Surrogate-model predictions

When O$_{i}$–Y$_{Hf}$ in m-hafnium(IV) oxide is calculated with ML-estimated hybrid DFT (HSE06), the binding energy (positive if they attract) (Y_Hf(0) + O_i(+2) → Y_Hf–O_i(+2)) is 0.72 eV.